Estimates, from a fitted model

ML-estimated atomic volume Ω [Å³]
YbZn13, 15.87
Sr6Nd2Ti4O17, 13.55
KHoV4O12, 14.77
TmMo2CP2, 14.47
Ti3Rh2, 15.20
tetragonal SbCl4F (I-4), 28.7
thallium tantalum selenide, 30.4
terbium(III) hydride, 9.78
EuAgSe2, 24.4
Na4Ta2O7, 13.29
Sb3O7F, 11.90
CuAg2GeSe4, 23.7
CdH4W4(NBr)2, 15.04
VOs2, 14.01
WHg, 17.98
CaYCoS3, 20.7